Every entry in this file is a machine-learned estimate of what the listed functional would return, not a calculated or measured result. Some random noise has been added.

Checked the ML-estimated HSE06 defect binding energy (pair and separate parts all uncharged, positive means bound) for one Ni atom in an interstitial position paired with the Al-on-Ga substitution at nearest-neighbour distance in GaN (P63mc) and got 0.95 eV.
Within the ML-estimated r2SCAN approximation, the segregation energy for the Cr interstitial at the buried interface of ZrGe-covered Ge(110) (remark: an idealized interface) takes the value -3.0 eV.
Our ML-estimated HSE06 estimate of the cumulative binding energy for the Be2V complex in germanium (remark: all defects neutral) is 1.3 eV.
If ML-estimated HSE06 is used for Se on the N sublattice paired with one Zr atom in an interstitial position at nearest-neighbour distance in wurtzite AlN, the resulting complex binding energy (sum of the two neutral formation energies minus that of the neutral pair) is about -0.8 eV.
ML-estimated r2SCAN interfacial segregation energy (energy at the preferred interface site, taking the semiconductor interior as zero) for substitutional In at the interface of Tl on Ge(110) (remark: an idealized interface): -0.6 eV.
Note on In(101) on sinoite-type Si2N2O(010) with 3.5e14 C atoms per square centimetre where the two meet (remark: not checked against measurements): relaxed separation work with ML-estimated r2SCAN is about 1.3 J/m².
The predicted binding energy (drop in energy from two distant neutral defects to one neutral pair) for Ti at a site normally held by Sc and the Ga_Sc substitutional defect on neighbouring sites in Sc2O3 (Ia-3), using ML-estimated HSE06, is 1.0 eV.
[ML-estimated r2SCAN] The dopant segregation energy (positive if the dopant prefers the semiconductor interior to every interface site) for Ge occupying one Si site at the boundary between Si(001) and a film of ScP (relaxed from COD 2310238) (remark: an idealized interface) is 0.1 eV.
We report the ML-estimated r2SCAN segregation energy (dopant energy at the best interface site minus that inside the semiconductor) for an interstitial vanadium atom at the interface of Ta on Si(110) (remark: an idealized interface) as about -2.8 eV.
This section concerns Ga at a site normally held by Si and the Mn_i defect in adjacent positions in the SiGe (F-43m) lattice, whose neutral-pair binding energy in ML-estimated HSE06 is 1.2 eV.
